Predictions of a model fitted to DFT for known or invented materials (not simulated directly):

| formula | method | remark | result |
|---|---|---|---|
| Ge/Zn₀.₈₁₂₅Mg₀.₁₈₇₅S₀.₃₇₅Te₀.₆₂₅ heterojunction on Al₀.₈₇₅Ga₀.₁₂₅As(001) | ML-HSE06+SOC | this method failed a lab check | band offset CBM(Zn₀.₈₁₂₅Mg₀.₁₈₇₅S₀.₃₇₅Te₀.₆₂₅) − CBM(Ge) 0.38 eV |
| InGaAs (In content 12.5%)/InGaP (In content 12.5%) heterojunction on AlAs₀.₆₂₅P₀.₃₇₅(001) | ML-HSE06+SOC | this method failed a lab check | band offset CBM(In₀.₁₂₅Ga₀.₈₇₅P) − CBM(In₀.₁₂₅Ga₀.₈₇₅As) 0.28 eV |
| InAs/HgZnSe (Hg content 56.25%) heterojunction on InP(001) | ML-HSE06+SOC | this method failed a lab check | band offset CBM(Hg₀.₅₆₂₅Zn₀.₄₃₇₅Se) − CBM(InAs) -0.19 eV |
| In₀.₄₃₇₅Al₀.₅₆₂₅P₀.₆₂₅Sb₀.₃₇₅/InGaP (In content 93.75%) heterojunction on InP(001) | ML-HSE06+SOC | this method failed a lab check | band offset CBM(In₀.₉₃₇₅Ga₀.₀₆₂₅P) − CBM(In₀.₄₃₇₅Al₀.₅₆₂₅P₀.₆₂₅Sb₀.₃₇₅) -0.58 eV |
| InAlAs (In content 18.75%)/InGaAs (In content 25%) heterojunction on In₀.₂₅Ga₀.₇₅As(001) | ML-HSE06+SOC | this method failed a lab check | band offset CBM(In₀.₂₅Ga₀.₇₅As) − CBM(In₀.₁₈₇₅Al₀.₈₁₂₅As) -0.60 eV |
| Al₀.₅Ga₀.₅As₀.₉₃₇₅P₀.₀₆₂₅/GaAsSb (Sb content 62.5%) heterojunction on GaSb(001) | ML-HSE06+SOC | this method failed a lab check | band offset CBM(GaAs₀.₃₇₅Sb₀.₆₂₅) − CBM(Al₀.₅Ga₀.₅As₀.₉₃₇₅P₀.₀₆₂₅) -0.11 eV |
| Al₀.₈₇₅Ga₀.₁₂₅As₀.₁₈₇₅P₀.₆₈₇₅Sb₀.₁₂₅/AlGaAs (Al content 75%) heterojunction on AlAs₀.₄₃₇₅P₀.₅₆₂₅(001) | ML-HSE06+SOC | this method failed a lab check | band offset CBM(Al₀.₇₅Ga₀.₂₅As) − CBM(Al₀.₈₇₅Ga₀.₁₂₅As₀.₁₈₇₅P₀.₆₈₇₅Sb₀.₁₂₅) 0.24 eV |
| ZnCdSe (Zn content 43.75%)/MgSeTe (Te content 25%) heterojunction on Zn₀.₃₇₅Cd₀.₆₂₅Se(001) | ML-HSE06+SOC | this method failed a lab check | band offset CBM(MgSe₀.₇₅Te₀.₂₅) − CBM(Zn₀.₄₃₇₅Cd₀.₅₆₂₅Se) 1.02 eV |